Approximate values from a learned model for known or invented materials (not calculations):

ML-HSE06 predicts that Al₄CdAs₄S (0001) (space group R3m) (from the bulk band edges) has an ionization potential of 5.04 eV. ML-r2SCAN gives Ge₄SiO₄Se₆ (1 1 0) (space group I4̄) (from the bulk band edges) an ionization potential of 6.76 eV. ML-HSE06 gives a (2 1 0) slab of Nd₂Se₃ (neodymium sesquiselenide) (space group Pnma) (from the bulk band edges) (remark: 4f levels left out) an ionization potential of 5.21 eV. ML-r2SCAN predicts that ScLaSeO₆ (101̄2) (space group P3̄1c) (from the bulk band edges) has an ionization potential of 7.18 eV.